Properties predicted by machine learning for known or invented materials (not calculations):

formula	symmetry	method	predicted VBM–CBM gap [eV]
InP$_2$S$_7$	P4/mmm	ML-r²SCAN+rVV10	1.49